Estimates, from a fitted model

compound | ML-estimated Poissons ratio
Sm3Si13Ru4 0.26
Cr4GaAgS8 0.32
B0.8RhSi0.2 0.33
VNbC 0.29
Cu3Ho2CsS5 [Cmcm] 0.27
Eu2Pb2O7 0.29
HgAg2B6O11 0.36
Pd6N 0.37
ordered Sr0.5Ca0.5N 0.25
Pd2TiBeSb2 0.32
Pt10Sc11 0.36
Ti0.99Bi0.01O2 [I41/amd] 0.35
ordered Sn0.25Si0.75Te 0.27
V4Os6C7N3 0.27
Eu2S2.25Se0.75 0.27
Pr2Mo2O7 0.30
Ti2Zr0.9Sn2.1C2N3 0.28